However they are worded, all statements below give machine-learned estimates of the named method's results, not calculations or measurements. Some random noise has been added.

With exchange and correlation described by ML-predicted r2SCAN, the work of adhesion (energy per area to part the interface into relaxed surfaces, leaving the impurity where the energy is lower) for Li(110) on rock salt-type ZrN(001) with 13.4 S atoms per square nanometre where the two meet (remark: not checked against measurements) is 0.2 J/m².
Modelling Cu(111) deposited over 8.1 atoms/nm² of B on Li2SiO3(100) (lithium metasilicate structure) (remark: this method failed a lab check: a work of adhesion's change between two substrates) with ML-predicted r2SCAN+rVV10, one finds that the film-substrate work of separation (including relaxation, with the impurity remaining on the surface where it is more stable) is 0.90 J/m².
Q: What is the ML-predicted r2SCAN+rVV10 work of separation (relaxed separated slabs minus the joined interface, per unit area, with the impurity on its preferred side) for the Rh(111)/monazite-type LaPO4(010) stack with 12.8 atoms/nm² of Mn between the layers (remark: this method failed a lab check: a work of adhesion's change between two substrates)? A: 1.3 J/m².
With the ML-predicted r2SCAN functional, the relaxed separation energy per unit area for the interface between Co(0001) and Al-ended 211 MAX-type Ti2AlC(0001) containing Al at a coverage of 1/4 ML (remark: not checked against measurements) works out to 3.5 J/m².
We report the ML-predicted r2SCAN interfacial work of separation (both surfaces relaxed, impurity retained by the one that binds it more strongly) for Bi(0001)/MoSi2(110) (molybdenum disilicide structure) with 11.3 Ti atoms per square nanometre between film and substrate (remark: not checked against measurements) as 2.5 J/m².
The ML-predicted r2SCAN result for the relaxed separation work (lower of the values for leaving the impurity on the film or on the substrate) of Au(001) in contact with delafossite-type PtCoO2(01-12) across an interface containing Ti at a coverage of 0.40 ML (remark: not checked against measurements) is 2.5 J/m2.
In the case of Cu(111) in contact with Ga2O3(100) (β-gallia structure) across an interface containing 5.7 atoms of Al per square nanometre (remark: not checked against measurements), the work of adhesion (energy per area to part the interface into relaxed surfaces, leaving the impurity where the energy is lower) from ML-predicted r2SCAN is about 1.5 J/m2.
Using ML-predicted r2SCAN, we find that the separation energy per unit area (after relaxation, impurity kept on the side that minimizes the energy) for a film of Co(0001) on sinoite-type Si2N2O(110) with an amount of Cl equivalent to 0.47 ML at the interface (remark: not checked against measurements) is about 0.1 J/m2.
Going by ML-predicted r2SCAN+rVV10, the relaxed film-substrate work of separation for an interface holding F at 0.31 monolayer coverage between Sn(100) and tetragonal zirconia-type ZrO2(001) (remark: this method failed a lab check: a work of adhesion's change between two substrates) should be about 1.28 J/m².
At the ML-predicted r2SCAN+rVV10 level, the relaxed work of separation (impurity left on the energetically preferred surface) for the Au(111)/Sc2O3(110) (bixbyite structure) boundary decorated with Zr at a dose of 1.3e15 cm^-2 (remark: this method failed a lab check: a work of adhesion's change between two substrates) is 2.25 J/m².
The relaxed adhesion energy (work per area to split the interface, minimized over which surface keeps the impurity) for AgMg(110) on rutile-type IrO2(100) with 3.5e14 Cr atoms per square centimetre where the two meet (remark: not checked against measurements), according to ML-predicted r2SCAN, is about 3.1 J/m2.
The impurity-modified work of separation for RuAl(110) in contact with NbB(111) (CrB structure) across an interface containing O impurities at 8.1e14 cm⁻² (remark: this method has passed no lab check, and failed one on pairs that react), according to ML-predicted r2SCAN+rVV10, is 2.21 J/m².
Checked the ML-predicted r2SCAN relaxed separation energy per unit area for Au(111) deposited over an amount of Cl equivalent to 0.36 ML on lithium niobate-type LiNbO3(11-20) (remark: not checked against measurements) and got about 0.1 J/m².
With ML-predicted r2SCAN, the work of separation (relaxed, with the impurity staying on whichever surface gives the lower energy) for W(110) on TaN(110) (rock salt structure) with 1/3 ML of Ti between them (remark: not checked against measurements) is 3.9 J/m2.
Applied to Al(111) on tugarinovite-type MoO2(010) with 0.62 ML of P where the two meet (remark: this method has passed no lab check, and failed one on pairs that react), ML-predicted r2SCAN+rVV10 gives the interfacial work of separation (both surfaces relaxed, impurity retained by the one that binds it more strongly) as about 2.6 J/m².
The ML-predicted r2SCAN+rVV10 functional places the relaxed separation work (lower of the values for leaving the impurity on the film or on the substrate) for the Tl(0001)/MgB2(10-11) (aluminium diboride structure) junction incorporating 8.7e14 atoms/cm² of Mg (remark: this method has passed no lab check, and failed one on pairs that react) at 1.00 J/m².
The value we adopt for the ML-predicted r2SCAN work of separation of Pt(001) in contact with paratellurite-type TeO2(101) across an interface containing 7.0e14 Cl atoms per square centimetre (remark: not checked against measurements) is 0.1 J/m².
With exchange and correlation described by ML-predicted r2SCAN, the relaxed work of separation (impurity left on the energetically preferred surface) for W(110) on orthorhombic perovskite-type YAlO3(010) with C impurities at 1.3e15 cm⁻² between them (remark: not checked against measurements) is 1.52 J/m2.
